Estimates for ideal, clean interfaces

ML-estimated r2SCAN+rVV10 predicts that Fm-3m AgCl(100) on I-42m Cu2CdGeTe4(001) has an interfacial work of separation of 0.53 J m-2.
ML-estimated r2SCAN+rVV10 gives cubic scandium monoselenide (100) on top of monoclinic Ni3Sn4(001) an interfacial work of separation of 1.31 J m-2.
ML-estimated r2SCAN+rVV10 predicts that cubic KHgF3(100) on top of trigonal magnesium chloride (0001) has an interfacial work of separation of 0.23 J m-2.
ML-estimated r2SCAN+rVV10 predicts that orthorhombic niobium monoboride (111) on top of cubic YZn(100) has an interfacial work of separation of 3.32 J m-2.
ML-estimated r2SCAN+rVV10 predicts that P63/mmc Tl(0001) on Im-3m Li(100) has an interfacial work of separation of 1.14 J m-2.
ML-estimated r2SCAN+rVV10 predicts that fluorite-type PtIn2(111) on top of hexagonal tungsten diselenide (0001) (remark: this method failed a lab check: work of separation) has an interfacial work of separation of 0.46 J m-2.
ML-estimated r2SCAN+rVV10 gives trigonal dititanium oxide (0001) on top of rhombohedral Ba3Nb2O8(0001) (remark: this method failed a lab check: work of separation) an interfacial work of separation of 0.49 J m-2.
ML-estimated r2SCAN+rVV10 gives 3C-Ag(100) on top of inverse perovskite Ti3AlN(110) an interfacial work of separation of 3.11 J m-2.
ML-estimated r2SCAN+rVV10 predicts that Pnma Ir3Si4(100) on Pm-3m YPd3(100) has an interfacial work of separation of 4.03 J m-2.
ML-estimated r2SCAN+rVV10 predicts that tetragonal ditantalum silicide (101) on top of rhombohedral diyttrium carbide (0001) has an interfacial work of separation of 2.81 J m-2.
ML-estimated r2SCAN+rVV10 predicts that cubic indium phosphide (110) on top of cubic antiperovskite Sr3BiN(110) has an interfacial work of separation of 0.78 J m-2.
ML-estimated r2SCAN+rVV10 gives cubic lithium chloride (100) on top of antiferroelectric lead zirconate (001) an interfacial work of separation of 0.79 J m-2.
ML-estimated r2SCAN+rVV10 predicts that palladium(001) deposited on TaN-terminated ditantalum nitride (10−11) (remark: this method has passed no lab check, and failed one on pairs that react) has an interfacial work of separation of 3.76 J m-2.
ML-estimated r2SCAN+rVV10 predicts that body-centered cubic niobium(110) on top of cubic titanium nitride (100) has an interfacial work of separation of 2.74 J m-2.
ML-estimated r2SCAN+rVV10 predicts that Pnma Ru2Si(010) on R-3 ZnPtF6(01-12) (remark: this method failed a lab check: work of separation) has an interfacial work of separation of 1.22 J m-2.
ML-estimated r2SCAN+rVV10 predicts that Ir(111) on Ta2Si(112) (CuAl2 structure) (remark: this method has passed no lab check, and failed one on pairs that react) has an interfacial work of separation of 5.09 J m-2.
ML-estimated r2SCAN+rVV10 predicts that gold(001) deposited on B-terminated rhenium diboride (0001) (remark: this method has passed no lab check, and failed one on pairs that react) has an interfacial work of separation of 1.78 J m-2.
ML-estimated r2SCAN+rVV10 predicts that face-centered cubic aluminum(110) on top of orthorhombic YCuS2(001) (remark: this method failed a lab check: work of separation) has an interfacial work of separation of 0.74 J m-2.
ML-estimated r2SCAN+rVV10 gives tetragonal Hf3Si2(100) on top of orthorhombic palladium monosilicide (011) an interfacial work of separation of 3.46 J m-2.
ML-estimated r2SCAN+rVV10 predicts that cubic praseodymium hexaboride (111) on top of P-Ti3AlC(111) has an interfacial work of separation of 3.87 J m-2.
ML-estimated r2SCAN+rVV10 gives orthorhombic Ru4Si3(001) on top of indium monoselenide (0001) (P63/mmc) (remark: this method failed a lab check: work of separation) an interfacial work of separation of 0.76 J m-2.
ML-estimated r2SCAN+rVV10 predicts that cubic aluminum arsenide (110) on top of rhombohedral bismuth selenide (0001) has an interfacial work of separation of 0.2 J m-2.
ML-estimated r2SCAN+rVV10 predicts that Pa-3 MgSe2(100) on I4/mmm Sr4As2O(101) has an interfacial work of separation of 0.86 J m-2.
ML-estimated r2SCAN+rVV10 predicts that Pm-3m LaPd3(100) on Pbcn Rh2S3(010) (remark: this method failed a lab check: work of separation) has an interfacial work of separation of 2.5 J m-2.
ML-estimated r2SCAN+rVV10 gives Pnma SrNbO3(100) on R-3c LaCuO3(01-12) an interfacial work of separation of 5.55 J m-2.
ML-estimated r2SCAN+rVV10 predicts that cubic TiRu(111) on top of CsCl-type HoMg(100) has an interfacial work of separation of 3.75 J m-2.
ML-estimated r2SCAN+rVV10 gives barium(110) deposited on niobium nitride (001) (remark: this method has passed no lab check, and failed one on pairs that react) an interfacial work of separation of 1.11 J m-2.
ML-estimated r2SCAN+rVV10 predicts that L12 ThRh3(100) on top of rhombohedral cesium oxide (10-14) (remark: this method failed a lab check: work of separation) has an interfacial work of separation of 1.39 J m-2.
ML-estimated r2SCAN+rVV10 gives trigonal SrMg2N2(10-11) on top of monoclinic scandium tantalate (110) an interfacial work of separation of 1.3 J m-2.
ML-estimated r2SCAN+rVV10 predicts that orthorhombic MgTe2O5(110) on top of tetragonal Zr3GeO8(101) has an interfacial work of separation of 1.01 J m-2.
ML-estimated r2SCAN+rVV10 gives tetragonal CoPt(101) on top of L12 ScRh3(111) an interfacial work of separation of 4.36 J m-2.
ML-estimated r2SCAN+rVV10 gives trigonal SrZn2P2(0001) on top of orthorhombic Rb2PtS2(011) an interfacial work of separation of 0.46 J m-2.